{"compound": "C5H16P2O11S2Mo", "space_group": "P-1, No. 2", "method": "ML-r²SCAN+rVV10", "elastic tensor component C12 [GPa]": 11}
{"compound": "MnPdGe", "space_group": "P-62m, No. 189", "method": "ML-r²SCAN", "elastic tensor component C12 [GPa]": 96}
{"compound": "Li6LaY4ScSe12", "space_group": "C2/m", "method": "ML-r²SCAN", "elastic tensor component C12 [GPa]": 26}
{"compound": "Mg3Zn2FeAs4S2", "space_group": "Pmm2, No. 25", "method": "ML-r²SCAN+rVV10 and r²SCAN", "elastic tensor component C12 [GPa]": 36}
{"compound": "BaAl2Te4", "space_group": "P4/nbm, No. 125", "method": "ML-r²SCAN+rVV10", "elastic tensor component C12 [GPa]": 16}
{"compound": "YNb4Ru5", "space_group": "P4/mmm, No. 123", "method": "ML-r²SCAN", "elastic tensor component C12 [GPa]": 158}
{"compound": "LiZnInS3", "space_group": "R3m, No. 160", "method": "ML-r²SCAN", "elastic tensor component C12 [GPa]": 42}
{"compound": "Ta2RhSe6", "space_group": "C2/m", "method": "ML-r²SCAN+rVV10", "elastic tensor component C12 [GPa]": 19}